## Na2MgTe2 (Ibam), (100) surface
ML-r2SCAN meta-GGA results
energy of fluorine adsorption with the regularized-restored SCAN (r²SCAN) functional: 0.3 eV

## Ca2Zn3Pd5F30 (#163)
ML-r2SCAN meta-GGA results
predicted energy gap: 2.3 eV

## orthorhombic ZnSiN2(010) with a rhombohedral Y2C(10-14) overlayer
ML-r2SCAN+rVV10 with HSE06 band edges results
remark: this method failed a lab check
n-type SBH: 2.1 eV

## ZnCu7AgBi7Au8 (#186)
ML-r2SCAN meta-GGA results
modulus of rigidity: 21 GPa